formula; symmetry; theory; in-plane (ab) hole effective mass [m_e]
CoI2O9; P-3c1; ML-r2SCAN+U; 11
WNa₃O₃F₃; #146; ML-r²SCAN; 14
AgSrVO4; I-4; ML-r²SCAN; 5
calcium cadmium fluoride (Ca₂CdF₆); #139; ML-r2SCAN+U; 2.2
BeCs₂GeCl₆; #160; ML-r2SCAN+rVV10; 2.7
chromium vanadium niobium oxide (CrV₆Nb₃O₂₄); #146; ML-r2SCAN+U; 16
Na2SrTa2O7; I4/mmm; ML-r²SCAN; 2.2
V₆CrSb₃O₂₄; #146; ML-r2SCAN+U; 27
SrCaS₂O₈; #164; ML-r²SCAN; 2.6
CdSiN2; I-42d; ML-r²SCAN; 1.2
CaBa₄Si₅O₁₅; #123; ML-r²SCAN; 6
sodium platinum iodide (Na₂PtI₆); #146; ML-r2SCAN+rVV10; 3.0
cesium cadmium bromide (CsCdBr₃); #166; ML-r2SCAN+U+rVV10; 1.7
CaGeCl4; I41/amd; ML-r2SCAN+U+rVV10; 1.6
sodium palladium hydride (Na₂PdH₄); #123; ML-r²SCAN; 2.9
Ni₅P₆TeO₂₄; #146; ML-r2SCAN+U; 16
Rb₂CdSe₂O₆; #166; ML-r²SCAN; 8
strontium oxide (Sr₃O₄); #135; ML-r²SCAN; 3
lanthanum magnesium hydride (LaMg₂H₇); #92; ML-r²SCAN; 1.5
rubidium indium neptunium chloride (RbInNpCl₆); #102; ML-r2SCAN+U+rVV10; 2.5
Mg₄GeS₅; #87; ML-r²SCAN; 0.9
lanthanum platinum vanadium oxide (LaPtVO₆); #149; ML-r²SCAN; 2.6
Rb3Fe2TcNiBr15; R3; ML-r2SCAN+U+rVV10; 4
lithium chromium selenide (Li₂CrSe₄); #111; ML-r2SCAN+rVV10; 1.2